crystal, symmetry, system, theory, remark, result
Pd4Cu3Sn, P4/mmm, (101) surface, ML-DFT (r2SCAN), -, work function 4.5 eV
C6H4N4O3Zn, P2_1/c, Cl substitutional on O (ClO), ML-DD-RSH-CAM, further charges may be stable, (1+/0) defect level above the top of the valence band 2.4 eV
Os3Se4, C2/m, "neutral vacancy on the Os sublattice (VOs), osmium-rich environment", ML-r²SCAN+rVV10, -, formation enthalpy -0.3 eV
Fr2AgInCl6, Fm-3m, -, ML-DFT (r2SCAN), -, formation enthalpy -1.7 eV/atom
Ba3In2O5F2, I4/mmm, -, ML-r²SCAN+rVV10, -, G 41 GPa
Na2ZnSiTe4, P3, -, ML-r²SCAN+rVV10, -, formation enthalpy -0.6 eV/atom
In, P63/mmc, (0001) surface, ML-r²SCAN+rVV10, -, specific surface energy 0.5 J/m²
strontium gallium tantalate (Sr2GaTaO6), I4/m, Si substitutional on Ga (SiGa), ML-r²SCAN with HSE06 band edges, further charges may be stable, (1+/0) defect level above the top of the valence band 4.9 eV
Tl4Ba3Bi(CO3)4SeF3 (010), Pmm2, -, ML-r²SCAN+rVV10, -, specific surface energy 0.4 J/m²
Cd3GeAs2S2, I-4m2, Cu interstitial (Cu_i), ML-r²SCAN+rVV10 with HSE06 band edges, further charges may be stable, (1+/0) defect level above the top of the valence band 0.9 eV
GaFe4Co3 (21-31), R-3m, -, ML-DFT (r2SCAN), -, specific surface energy 2.6 J/m²
Cs3KAg2H6, P-3m1, -, ML-r²SCAN+rVV10, -, G 7 GPa
a-SiO2 with an Y3Sr metal gate, -, -, ML-DFT (r2SCAN), a learned potential made the glass, unrelaxed work of adhesion 3.3 J/m²
Ga(010)/N-terminated Ta2N(−12−11) interface, -, -, ML-r²SCAN+rVV10, this method failed a lab check, interfacial cleavage energy 2.4 J/m²
Cu3ReAs3Rh5Se11, P1, -, ML-DFT (r2SCAN), -, G 58 GPa
VPtSi (101), Pnma, -, ML-DFT (r2SCAN), -, specific surface energy 2.0 J/m²